Formula, Space group, Functional, Remark, Result
monoclinic Cu2SiS3(010) with a trigonal zirconium ditelluride (0001) overlayer, -, ML-r2SCAN+rVV10 with HSE06 band edges, this method failed a lab check, Schottky barrier to the conduction band 1.5 eV
BaTcH9, P63/mmc, ML-DFT (r2SCAN), -, CBM effective mass 1.2 mₑ
YRhO3, Pnma, ML-DFT (r2SCAN), -, ε_∞ 8
Cs2Tl4InGaBr10, C2, ML-hybrid DFT (HSE06), -, estimated bandgap energy 3.2 eV